ML-r²SCAN shifted to the HSE06 gap gives Ti₂SnSr₃O₉ (space group P2₁/c, no. 14) a refractive index at long wavelengths of 2.1.
ML-r²SCAN+rVV10 shifted to the HSE06 gap predicts that BiH₁₆C₈O₂B₂ (space group P1̄, no. 2) has a refractive index at long wavelengths of 1.8.
ML-r²SCAN shifted to the HSE06 gap predicts that MoSc₆HfO₁₄ (space group P2₁/m, no. 11) has a refractive index at long wavelengths of 2.2.
ML-r²SCAN shifted to the HSE06 gap predicts that Al₂BaO₄ (space group Cmcm, no. 63) has a refractive index at long wavelengths of 1.7.